# Predictions of a model fitted to DFT for real and hypothetical materials (not simulated directly)

## LiYF4(112)–Ga(010) interface
ML-r²SCAN+rVV10 with HSE06 band edges results
n-type SBH: 4.12 eV

## Zr-terminated CaZrO3(010)–Cd(0001) interface
ML-r²SCAN+rVV10 with HSE06 band edges results
n-type SBH: 2.02 eV

## Mo(110) on C(110) (diamond structure)
ML-r²SCAN+rVV10 with HSE06 band edges results
n-type SBH: 4.14 eV

## Y2SiO5(001)–Tl(0001) interface
ML-r²SCAN+rVV10 with HSE06 band edges results
n-type SBH: 2.98 eV

## BeAl2O4(101)–RuAl(110) interface
ML-r²SCAN+rVV10 with HSE06 band edges results
n-type SBH: 4.51 eV

## corundum-type In2O3(11−20)–Rh(111) interface
ML-r²SCAN+rVV10 with HSE06 band edges results
n-type SBH: -0.15 eV

## Al-terminated LiAlO2(101)–V(110) interface
ML-r²SCAN+rVV10 with HSE06 band edges results
n-type SBH: 2.55 eV

## CuZn(110) on CaO(001) (rock salt structure)
ML-r²SCAN+rVV10 with HSE06 band edges results
n-type SBH: 2.93 eV

## SnO2(110)–La(001) interface
ML-r²SCAN+rVV10 with HSE06 band edges results
n-type SBH: -0.60 eV

## MgSiN2(100)–Pt(111) interface
ML-r²SCAN+rVV10 with HSE06 band edges results
n-type SBH: 3.65 eV

## MgO(110)–Ga(010) interface
ML-r²SCAN+rVV10 with HSE06 band edges results
n-type SBH: 2.72 eV

## α-silicon nitride-type Si3N4(10−10)–In(101) interface
ML-r²SCAN+rVV10 with HSE06 band edges results
n-type SBH: 3.87 eV

## CaWO4(001)–Ag(001) interface
ML-r²SCAN+rVV10 with HSE06 band edges results
n-type SBH: 0.98 eV

## CaF2(111)–Ir(001) interface
ML-r²SCAN+rVV10 with HSE06 band edges results
n-type SBH: 4.60 eV

## ThO2(110)–RuAl(110) interface
ML-r²SCAN+rVV10 with HSE06 band edges results
n-type SBH: 2.94 eV

## Pb(111) on KCl(001) (rock salt structure)
ML-r²SCAN+rVV10 with HSE06 band edges results
n-type SBH: 2.89 eV

## BaWO4(001)–W(110) interface
ML-r²SCAN+rVV10 with HSE06 band edges results
n-type SBH: 1.81 eV

## ZrSiO4(100)–Sb(0001) interface
ML-r²SCAN+rVV10 with HSE06 band edges results
n-type SBH: 2.04 eV

## SrMoO4(001)–Cu(001) interface
ML-r²SCAN+rVV10 with HSE06 band edges results
n-type SBH: 0.80 eV

## baddeleyite-type HfO2(111)–Ga(010) interface
ML-r²SCAN+rVV10 with HSE06 band edges results
n-type SBH: 1.72 eV

## Ca(001) on K-ended KMgF3(001) (cubic perovskite structure)
ML-r²SCAN+rVV10 with HSE06 band edges results
n-type SBH: 1.96 eV

## BaO(001)–Pt(111) interface
ML-r²SCAN+rVV10 with HSE06 band edges results
n-type SBH: 2.10 eV

## Na(110) on LiTaO3(10−10) (lithium niobate structure)
ML-r²SCAN+rVV10 with HSE06 band edges results
n-type SBH: 0.36 eV

## Cu(001) on TiO2(110) (brookite structure)
ML-r²SCAN+rVV10 with HSE06 band edges results
n-type SBH: 0.39 eV

## WO3(−101)–Pt(001) interface
ML-r²SCAN+rVV10 with HSE06 band edges results
n-type SBH: 0.11 eV

## BaF2(110)–Pb(001) interface
ML-r²SCAN+rVV10 with HSE06 band edges results
n-type SBH: 4.00 eV

## LiTaO3(10−10)–TiAl(101) interface
ML-r²SCAN+rVV10 with HSE06 band edges results
n-type SBH: 0.77 eV

## diamond-type C(111)–Al3Sc(111) interface
ML-r²SCAN+rVV10 with HSE06 band edges results
n-type SBH: 3.88 eV

## Ag(111) on BeO(11−20) (wurtzite structure)
ML-r²SCAN+rVV10 with HSE06 band edges results
n-type SBH: 4.98 eV

## KBr(001)–Ni(111) interface
ML-r²SCAN+rVV10 with HSE06 band edges results
n-type SBH: 2.15 eV

## CdF2(111)–Zn(0001) interface
ML-r²SCAN+rVV10 with HSE06 band edges results
n-type SBH: 0.28 eV

## Cr(110) on Pb-ended PbTiO3(100) (tetragonal perovskite structure)
ML-r²SCAN+rVV10 with HSE06 band edges results
n-type SBH: 0.63 eV